Estimated by a model fitted to DFT

## 4H-SiC, Bi on C's site next to interstitial O
estimated HSE06 results
pair binding energy at total charge +1: 0.34 eV

## 2H-WS2 (P63/mmc), first-neighbour pair formed by an interstitial F atom and the W monovacancy
ML-estimated HSE06 results
pair binding energy (v_W(-1) + F_i(-1) → v_W–F_i(-2)): 0.31 eV

## cassiterite (SnO2), Te on the O sublattice immediately neighbouring the Sb_Sn substitutional defect
estimated HSE06 results
reaction energy gain for Sb_Sn(+1) + Te_O(+4) → Sb_Sn–Te_O(+5): -1.18 eV

## cuprite Cu2O, complex of Ni at a Cu site and a missing O atom
surrogate HSE06 results
binding energy for E_F pinned at the valence band's top: 0.14 eV

## wurtzite AlN (P63mc), As on N's site next to interstitial Li
ML-HSE06 results
binding energy (positive if they attract) (Fermi level at the conduction band's bottom): 0.84 eV

## wurtzite BeO (P63mc), nearest-neighbor pair of a missing O atom and a Ti_Be substitution
surrogate HSE06 results
binding energy of the complex formed via Ti_Be(-1) + v_O(-2) → Ti_Be–v_O(-3): 4.26 eV

## diamond cubic Si, Al on Si's site next to Ba on Si's site
ML-HSE06 results
binding energy, neutral complex from neutral partners: 1.69 eV

## baddeleyite (ZrO2), complex of Ca on the Zr sublattice and the As-on-Zr substitution at nearest-neighbour separation
ML-HSE06 results
energy gain upon As_Zr(+1) + Ca_Zr(-2) → As_Zr–Ca_Zr(-1): 0.81 eV

## HfZrO4 (Pc), 1NN complex of As occupying one O site with W substituting for Hf, an ordered alloy
ML-HSE06 results
binding energy (positive if they attract) (Fermi level at the host's own trapped hole's level): -2.27 eV

## wurtzite GaN, B_Ga-B_Ga pair
ML-predicted HSE06 results
binding energy, neutral complex from neutral partners: -0.05 eV

## m-HfO2, interstitial N atom next to Ba on the Hf sublattice
surrogate HSE06 results
neutral binding energy: 3.23 eV

## rutile GeO2, K_i interstitial beside the O vacancy
ML-estimated HSE06 results
binding energy for all-neutral constituents: 0.69 eV